Neural-network predictions for known or invented materials (not calculations).

Calculations on Ag$_{2}$BeSnTeS$_{3}$ (Cm) with ML-r2SCAN+rVV10 yield a modulus of elasticity in shear of 18 GPa. Calculations on a BaV$_{3}$Se$_{3}$(0001) slab (P6$_{3}$/m) with ML-r2SCAN+rVV10 yield a work function φ of 3.0 eV. With ML-r²SCAN, we obtain for Nd4CuTe3 (Pm-3m) a bare plasma frequency ω$_{pl}$ of 3.0 eV. With ML-r2SCAN+rVV10, we obtain for a film of RbO (011) [Immm] on KF (100) [Fm-3m] (remark: this method failed a lab check) a W$_{sep}$ of 0.2 J/m^2. Calculations on C$_{13}$H$_{9}$N$_{5}$O$_{5}$Zn (C2/c) with ML-r²SCAN yield a m$_{h}$ of 10 m0. With ML-r2SCAN+rVV10, we obtain for bilayer Pd3Pb2S2 (remark: this method failed a lab check) a work of separation W$_{sep}$ of 0.52 J/m^2. Calculations on an In$_{0.1875}$Al$_{0.8125}$As$_{0.25}$Sb$_{0.75}$/ZnTe heterostructure, coherently strained to (110)-oriented Hg$_{0.625}$Mg$_{0.375}$Se with ML-HSE06 with spin–orbit coupling (remark: this method failed a lab check) yield a band offset CBM(ZnTe) − CBM(In$_{0.1875}$Al$_{0.8125}$As$_{0.25}$Sb$_{0.75}$) of 0.2 eV. With ML-r²SCAN, we obtain for La2Sn5 on InP(001) an interface energy E$_{int}$ of -0.1 J/m^2.